1. Ta3Sb/GaN(000-1): ML-r2SCAN with HSE06 band edges (remark: this method failed a lab check) φBn 0.76 eV
2. Dy2Au12Ga5 (space group R-3m), (10-17) surface: ML-DFT (r2SCAN) CO adsorption energy using the regularized-restored SCAN (r²SCAN) functional -0.92 eV
3. La3Pd2 (space group R-3, #148), (0001) facet: ML-r2SCAN+rVV10 workfunction 2.95 eV
4. LaGdCuTiO6 (space group Pc, #7): ML-r2SCAN+U and HSE06 ε_inf 4.97
5. TiNi14Sn (space group P31m, #157): ML-DFT (r2SCAN) ΔEf -0.07 eV/atom
6. non-crystalline In0.59Te0.25Zn0.16O1.545: ML-r2SCAN+rVV10 (remark: a learned potential made the glass) tensile modulus 84 GPa
7. ScTi9Fe4Pd2 (space group R3m, #160): ML-DFT (r2SCAN) ΔEf -0.21 eV/atom
8. C30H24O4As2 (space group P-1, #2): ML-r2SCAN+rVV10 effective mass of a hole (m*h) 8.0 m_0
9. Mg12ZrNi3 (space group P-6m2, #187), (10-11) facet: an ML model of the study of adsorption in HSE06+D4 (starting from r2SCAN+rVV10's structures) H adsorption energy (HSE06+D4) -0.71 eV
10. Am2Te5O13 (space group I-4m2): ML-hybrid DFT (HSE06) (remark: without LO-TO splitting) ω_max(Γ) 779 cm^-1
11. Hf2Nb2C3 (space group C2/m, #12): ML-DFT (r2SCAN) room-temperature resistivity 22.1 μΩ cm
12. AlxGa1−xSb (x = 0.6875)–GaAs1−xSbx (x = 0.8125) heterointerface on InP(001): ML-HSE06 + spin-orbit coupling (remark: this method failed a lab check) conduction band step from Al0.6875Ga0.3125Sb to GaAs0.1875Sb0.8125 -0.17 eV
13. Ta2Mo2Si3 (space group C2/m, #12), neutral V_Ta, in the tantalum-rich limit: ML-DFT (r2SCAN) formation energy E_f 1.74 eV
14. 1L-PtSe2 in contact with Td-MoTe2: ML-r2SCAN+rVV10 with HSE06 band edges (remark: this method failed a lab check) φBn 0.81 eV
15. Mn8Sc (space group I4/mmm, #139): ML-DFT (PBEsol) room-temperature resistivity 83 μΩ cm
16. Cu3Si (space group I-43d, #220), (310) facet: ML-DFT (r2SCAN) surface formation energy 1.34 J/m2